Neural-network predictions for known or invented materials:

ML-HSE gives the (011) surface of NiBi2F12 (P-1) (from the bulk band edges) a valence band maximum below the vacuum level of 11.56 eV.
ML-r²SCAN+U gives the (103) surface of MgSb2O6 (P4/nnc) (from the bulk band edges) a valence band maximum below the vacuum level of 8.17 eV.
ML-HSE predicts that the (40-1) surface of MoPtO4 (C2/c) (from the bulk band edges) has a valence band maximum below the vacuum level of 7.21 eV.
ML-r²SCAN gives the (10-12) surface of SnMgTeO6 (P-31c) (from the bulk band edges) a valence band maximum below the vacuum level of 8.21 eV.